compound & functional & remark & result \\
\hline
β-Lu$_2$O$_3$/β-Al$_{1.5}$In$_{0.25}$Ga$_{0.25}$O$_3$ heterostructure, pseudomorphic on β-Al$_{0.5}$Ga$_{1.5}$O$_3$(001) & an ML model of a dielectric-dependent hybrid+SOC & this method failed a lab check & valence band offset of β-Lu$_2$O$_3$ with respect to β-Al$_{1.5}$In$_{0.25}$Ga$_{0.25}$O$_3$ 0.95 eV \\
amorphous La60Al20Si20 oxide & ML-DFT-HSE06 & a learned potential made the glass & estimated electronic gap counting tail states 5.34 eV \\